Task: estimate the ML-r2SCAN+rVV10 with HSE06 band edges result for the Ir_S defect in P-Cu2MoS4 (in the growth that favours it most) (remark: further charges may be stable).
Answer: defect formation enthalpy with the Fermi energy at midgap 4.00 eV

Task: estimate the ML-DFT (r2SCAN) result for GdNi4 (P4/mbm).
Answer: shear elastic modulus 67 GPa